Values estimated by a neural network.

We ran ML-r2SCAN+rVV10 on nickel(II) nitrate (space group C2/c, monoclinic) and found that its predicted volume deformation potential of the minimum direct band gap is 0.07 eV. We ran ML-r²SCAN on Cs2GaP3O10 (space group P21/c, monoclinic) and found that its predicted volume deformation potential of the minimum direct band gap is -3.84 eV. When BaTaVO6 (space group Pmc21, orthorhombic) is calculated with ML-r2SCAN+rVV10, the predicted volume deformation potential of the minimum direct band gap is 0.18 eV. We ran ML-r2SCAN+U on Rb2VO(Ta2O7) (space group P212121, orthorhombic) and found that its predicted volume deformation potential of the minimum direct band gap is 0.41 eV.